At the ML-r²SCAN+rVV10 level, tetragonal Sn₂SiO₄ (space group P-4m2, no. 115) shows a CBM effective mass of 0.6 m0. At the ML-r²SCAN+rVV10 level, Al(100) on top of BaZnO₂(0001) (remark: this method failed a lab check) shows a work per unit area to separate the interface into two free surfaces of 2.0 J m⁻².